Calculated results with some random noise added

## baddeleyite-type HfO2, complex of F on the O site and Sr at a Hf site
approximate HSE06 results
remark: the host may rearrange around Sr_Hf(0)
binding energy with pair and constituents neutral: 4.8 eV